Surrogate-model predictions

Crystal  Space group  Case  Method  Result
zinc-blende AlAs  F-43m  Mg on Al's site next to Se on As's site  surrogate DFT-HSE06  binding energy (positive if they attract) (Fermi level at the valence band's top) 0.75 eV
2H-MoS2  P63/mmc  F on S's site next to Mg on Mo's site  ML-predicted DFT-HSE06  binding energy (positive if they attract) (Fermi level at mid-gap) 1.98 eV
zinc-blende GaAs  F-43m  Mg on Ga's site next to interstitial F  ML-DFT-HSE06  binding energy (positive if they attract) (Fermi level at mid-gap) 0.01 eV
ferroelectric orthorhombic HfO2  -  Y_Hf–Be_Hf center  ML-estimated DFT-HSE06  binding energy (positive if they attract) (Be_Hf(+1) + Y_Hf(0) → Be_Hf–Y_Hf(+1)) 1.3 eV
2H-WS2  P63/mmc  Na on W's site next to Y on W's site  ML-predicted DFT-HSE06  binding energy (positive if they attract) (Na_W(-2) + Y_W(-1) → Na_W–Y_W(-3)) 0.09 eV
wurtzite GaN  P63mc  P_N–Ag_Ga center  surrogate DFT-HSE06  binding energy (positive if they attract) (Fermi level at mid-gap) 0.65 eV
3C-SiC  -  K_Si–Ca_C center  ML-DFT-HSE06  binding energy (positive if they attract) (Ca_C(0) + K_Si(-1) → Ca_C–K_Si(-1)) 4.18 eV
alpha-quartz SiO2  -  Li_i–F_i center  ML-estimated DFT-HSE06  binding energy (positive if they attract) (Fermi level at mid-gap) 1.49 eV
hexagonal BN  -  Cr_i–Ga_B center  ML-predicted DFT-HSE06  binding energy (positive if they attract) (Fermi level at the valence band's top) 0.6 eV
zinc-blende ZnSe  F-43m  N_Se–As_Se center  ML-estimated DFT-HSE06  binding energy (positive if they attract) (between neutral defects) 1.11 eV
CuAu-type In0.5Ga0.5As  -  V_As–Mg_In center, compositionally ordered alloy  estimated DFT-HSE06  binding energy (positive if they attract) (Mg_In(-1) + v_As(+1) → Mg_In–v_As(0)) 0.52 eV
alpha-Al2O3  R-3c  Sn_Al–Ge_Al center  surrogate DFT-HSE06  binding energy (positive if they attract) (Ge_Al(-1) + Sn_Al(+1) → Ge_Al–Sn_Al(0)) 0.77 eV